Machine-learning estimates, not calculations

Task: estimate the ML-HSE06 result for Hf on Al's site next to interstitial C in wurtzite AlN (P63mc) (remark: shallow levels aren't counted).
Answer: +5/+3 level, VBM-referenced 0.18 eV

Q: What does ML-HSE06 give for P on Zr's site next to Sc on Si's site in zircon, ZrSiO4 (remark: shallow levels aren't counted)?
A: The +2/+1 thermodynamic level (from VBM) is 0.18 eV.

Q: What does ML-estimated HSE06 give for a complex of Al replacing an In atom and a H_i interstitial in bixbyite In2O3?
A: The binding energy evaluated at mid-gap is 0.23 eV.

Task: estimate the ML-estimated HSE06 result for S occupying one O site immediately neighbouring the Ni interstitial in alpha-Al2O3 (R-3c) (remark: shallow levels aren't counted).
Answer: thermodynamic charge transition level (+3/+2) from the valence band 1.13 eV

Q: What does ML-predicted r2SCAN give for Ar migration by the interstitial mechanism in Y2O3 (Ia-3) (bixbyite, charge 0)?
A: The migration barrier is 1.26 eV.

Task: estimate the ML-estimated HSE06 result for As on O's site next to Sn on Si's site in α-quartz SiO2 (P3221) (remark: shallow levels aren't counted).
Answer: ε(0/-1) − E_V 3.84 eV

Task: estimate the ML-estimated HSE06 result for a nearest-neighbor pair of a Na_i interstitial and Sb substituting for Ge in zinc-blende SiGe (an ordered alloy).
Answer: binding energy (positive if they attract) (Sb_Ge(+1) + Na_i(+1) → Sb_Ge–Na_i(+2)) -0.29 eV

Q: What does ML-estimated HSE06 give for the nearest-neighbour pair of Mg at a site normally held by Si and the Cl_Si substitutional defect in 4H-SiC?
A: The defect-pair binding energy for Cl_Si(+2) + Mg_Si(-2) → Cl_Si–Mg_Si(0) is 2.28 eV.

Q: What does estimated HSE06 give for the Te_N-H_i pair in beta-Si3N4 (P63/m) (remark: shallow levels aren't counted)?
A: The E(0/-2) − E_VBM is 5.36 eV.

Q: What does ML-estimated r2SCAN give for mobile interstitial H in charge state +1 in BAs (F-43m) (zinc-blende)?
A: The activation energy for migration is 0.59 eV.

Task: estimate the surrogate r2SCAN result for the As interstitial [+1] in InGaZnO4 (P2/m) (ordered crystalline).
Answer: hopping barrier for long-range diffusion 0.83 eV

Q: What does ML-estimated HSE06 give for the Ca_Zr-V_O pair in HfZrO4 (Pc) (an ordered alloy) (remark: shallow levels aren't counted)?
A: The -1/-2 level, VBM-referenced is 4.66 eV.

Task: estimate the surrogate HSE06 result for a Cu atom at an interstitial site beside Sb on the C site in diamond.
Answer: neutral binding energy 2.51 eV

Task: estimate the ML-estimated HSE06 result for Ba on Hf's site next to C on Hf's site in monoclinic HfO2.
Answer: binding energy with the Fermi level at mid-gap 1.63 eV

Q: What does surrogate r2SCAN give for the -2 state of the Zr_Ga–V_Ga complex in GaSb (F-43m) (zinc-blende)?
A: The migration barrier is 1.91 eV.

Q: What does ML-predicted HSE06 give for Ti occupying one Zr site next to the Ta_Zr substitutional defect in monoclinic ZrO2 (P21/c)?
A: The energy lowering upon pairing, Ta_Zr(+1) + Ti_Zr(0) → Ta_Zr–Ti_Zr(+1) is 0.08 eV.

Q: What does ML-estimated HSE06 give for Be on the Si site paired with a Si vacancy [-2] in Si (diamond-cubic)?
A: The migration enthalpy is 1.77 eV.

Q: What does ML-estimated HSE06 give for interstitial Fe atoms [+1] in Sc2O3 (bixbyite)?
A: The migration energy is 1.24 eV.

Q: What does ML-r2SCAN give for interstitially diffusing Ca [+2] in bulk 2H-WS2?
A: The migration barrier is 1.28 eV.

Task: estimate the surrogate HSE06 result for the La_Ga substitutional defect adjacent to one Be atom in an interstitial position in β-Ga2O3.
Answer: defect-pair binding energy for La_Ga(0) + Be_i(0) → La_Ga–Be_i(0) 0.22 eV

Task: estimate the ML-estimated HSE06 result for a single F interstitial with a single C interstitial as its nearest neighbour in sphalerite (ZnS).
Answer: binding energy (positive if they attract) (between neutral defects) 1.97 eV

Task: estimate the ML-predicted r2SCAN result for Co_i^0 in zinc-blende ZnSe.
Answer: energy barrier for diffusion (excluding formation) 0.27 eV

Task: estimate the estimated HSE06 result for Br on the O sublattice and the Ti_i defect side by side in anatase TiO2.
Answer: charge-neutral pair binding energy -0.26 eV

Q: What does ML-predicted HSE06 give for Fe occupying one Zn site as a nearest neighbour of Mg substituting for Zn in zincite (ZnO)?
A: The equilibrium binding energy at the conduction band's bottom is 0.02 eV.

Task: estimate the ML-predicted HSE06 result for an interstitial In atom as a nearest neighbour of the O-on-As substitution in CuAu-I ordered InGaAs2 (an ordered alloy) (remark: shallow levels aren't counted).
Answer: ε(+2/+1) − E_V 0.33 eV

Q: What does ML-predicted r2SCAN give for C(i) carrying total charge +2 in hafnon, HfSiO4?
A: The migration enthalpy is 1.73 eV.

Q: What does ML-HSE06 give for a complex of fluorine at a nitrogen site and a rhenium atom occupying a gallium site in hexagonal GaN (remark: shallow levels aren't counted)?
A: The transition level below conduction band (+4/+3) is 2.66 eV.

Q: What does estimated HSE06 give for Sr on the In sublattice as a nearest neighbour of Be occupying one In site in zinc-blende InP?
A: The binding energy (positive if they attract) (Be_In(-1) + Sr_In(+1) → Be_In–Sr_In(0)) is 0.71 eV.

Task: estimate the ML-estimated r2SCAN result for C atom at an interstitial site in the +4 charge state in GeO2 (α-quartz).
Answer: migration enthalpy 1.35 eV

Task: estimate the ML-predicted r2SCAN result for the 0 state of Ge interstitial in cuprite Cu2O.
Answer: hopping barrier for long-range diffusion 0.43 eV

Q: What does surrogate HSE06 give for one B atom in place of a host N atom in the first coordination shell of Se occupying one N site in h-BN?
A: The binding energy of the -1 complex is 2.47 eV.

Q: What does surrogate HSE06 give for S substituting for Te with Cl on the Te sublattice as its nearest neighbour in ZnTe (F-43m)?
A: The binding energy with pair and constituents neutral is 0.18 eV.